Estimates for ideal, clean interfaces

ML-r²SCAN+rVV10 gives Im-3m Li(111) on Fd-3m SrPd2(111) a W_sep of 1.76 J m-2.
ML-r²SCAN+rVV10 gives Fddd BaAu2P4(011) on Fm-3m HgF2(111) a W_sep of 1.87 J m-2.